Source of all values: a machine-learned model estimating the named method's output, not calculations or measurements. Some random noise has been added.

The ML-estimated hybrid DFT (HSE06) number for the binding energy (positive if they attract) (between neutral defects) of a defect pair of substitutional Au and N at an interstitial site in diamond-cubic germanium is 0.8 eV.
As for the complex formed by a Cd substitutional on Ge and an Au substitutional on Si in zinc blende SiGe (atomically ordered alloy), the binding energy E$_{b}$ for neutral defects (energy released on pairing) with ML-estimated hybrid DFT (HSE06) comes out at 1.1 eV.
The ML-estimated hybrid DFT (HSE06) data give the pair binding energy (neutral pair from neutral constituents, > 0 is attractive) for the Ti-Pd pair (Ti_Be–Pd_i) in wurtzite BeO as 1.6 eV.
For a system consisting of the defect in diamond-cubic germanium (#227) made by adding an extra oxygen atom between lattice sites to a dopant-vacancy complex of composition Ga3V, the ML-estimated hybrid DFT (HSE06) interstitial detachment energy (cost of moving the added interstitial far from the cluster, all species neutral) is 3.0 eV.
The ML-estimated hybrid DFT (HSE06) functional places the stepwise interstitial binding energy for an interstitial zirconium atom attached to a cluster of four Sb substituted next to a vacancy in diamond-cubic Ge (Fd-3m) (remark: all defects neutral) at 1.6 eV.
[ML-estimated hybrid DFT (HSE06)] The E_bind (neutral pair from neutral constituents, positive means attraction) for the Mg–H complex (Mg_Si–H_i) in Si is 2.28 eV.
We report the ML-estimated DFT (r2SCAN) dopant segregation energy (positive if the dopant prefers the semiconductor interior to every interface site) for an interstitial boron atom at the Au₃Zn/Si(111) interface (remark: an idealized interface) as -2.7 eV.
Our ML-estimated hybrid DFT (HSE06) estimate of the binding energy (positive if they attract) (between neutral defects) for the Cr–S complex (Cr$_{\mathrm{Si}}$–S$_{\mathrm{i}}$) in zincblende SiGe (No. 216, compositionally ordered alloy) is 1.8 eV.
At the ML-estimated hybrid DFT (HSE06) level, the complex binding energy (> 0 is attractive) for neutral defects for As on Si's site next to Mn on Si's site in diamond cubic Si (Fd-3m) is 2.04 eV.
For a system consisting of a vacancy whose nearest neighbours include three Ge and one Zn in diamond cubic Si (Fd-3m), the ML-estimated hybrid DFT (HSE06) total binding energy (energy released on assembling the neutral cluster from isolated neutral defects) is about 3.15 eV.
Within ML-estimated hybrid DFT (HSE06), the binding energy of the complex (neutral defects, > 0 is attractive) for a defect pair of Sb substituting for O and Cr substituting for Sn (Sb_O–Cr_Sn) in α-SnO comes to about 0.2 eV.
Within the ML-estimated hybrid DFT (HSE06) approximation, the binding energy (neutral defects, positive = bound) for the C-Mo pair (C_i–Mo_i) in Si (silicon) takes the value 1.7 eV.
For LiF(110) coated with Mg(0001), with 5.1 atoms/nm² of manganese at the boundary (remark: this method failed a lab check: a work of adhesion's change between two substrates), the work of separation at the ML-estimated r²SCAN+rVV10 level of theory is 1.1 J/m².
